ML estimates for real and hypothetical materials.

Compound  Space group  System  Method  Surface energy γ [J/m2]
Sr4Sn3Ge3O16  R3c  (11-20) face  ML-r²SCAN  1.32